Estimates for ideal, clean interfaces

Within ML-predicted r2SCAN+rVV10, Pm-3m Sc3InN(111) on Fm-3m CoSi2(111) is found to have a work of separation of 3.3 J/m². Within ML-predicted r2SCAN+rVV10, trigonal Co2AlSi2(01-11) grown on orthorhombic ScSi(010) is found to have a work of separation of 2.3 J/m². Within ML-predicted r2SCAN+rVV10, 3C-Ag(100) grown on monoclinic CuAl(001) is found to have a work of separation of 2.7 J/m². MoO2(100) covered by Fe(110) was studied in ML-predicted r2SCAN+rVV10 (remark: this method has passed no lab check, and failed one on pairs that react), where its work of separation equals 2.6 J/m². Within ML-predicted r2SCAN+rVV10, MgCu2-type NdPt2(110) grown on MgCu2-type HfMo2(110) is found to have a work of separation of 4.8 J/m². Within ML-predicted r2SCAN+rVV10, cubic ThN(100) grown on 4H SiC(11-20) (remark: this method failed a lab check: work of separation) is found to have a work of separation of 2.7 J/m². I-42d CuInTe2(110) on I-42m Cu2CdSiTe4(110) was studied in ML-predicted r2SCAN+rVV10, where its work of separation equals 0.7 J/m². Within ML-predicted r2SCAN+rVV10, cubic Ca(110) grown on hexagonal Co(10-11) is found to have a work of separation of 2.6 J/m². Within ML-predicted r2SCAN+rVV10, CaSnO3(001) covered by Pt(001) (remark: this method failed a lab check: a work of adhesion's change between two substrates) is found to have a work of separation of 2 J/m². Pt-terminated PtCoO2(0001) covered by Ir(001) was studied in ML-predicted r2SCAN+rVV10 (remark: this method has passed no lab check, and failed one on pairs that react), where its work of separation equals 5.9 J/m². cubic HfN(100) grown on tetragonal V8N(100) was studied in ML-predicted r2SCAN+rVV10, where its work of separation equals 3.8 J/m². Within ML-predicted r2SCAN+rVV10, Fm-3m Au(110) on P42/mnm CoGa3(100) is found to have a work of separation of 2.5 J/m². Within ML-predicted r2SCAN+rVV10, hexagonal Zr(0001) grown on rhombohedral Al4C3(0001) (remark: this method failed a lab check: work of separation) is found to have a work of separation of 3 J/m². Within ML-predicted r2SCAN+rVV10, tetragonal CuAl2(101) grown on orthorhombic CrB(010) is found to have a work of separation of 4.2 J/m². Within ML-predicted r2SCAN+rVV10, monoclinic Ga2O3(100) grown on wurtzite-derived Mg2PN3(100) is found to have a work of separation of 0.9 J/m². orthorhombic ThS2(100) grown on orthorhombic InPO4(010) was studied in ML-predicted r2SCAN+rVV10, where its work of separation equals 1 J/m².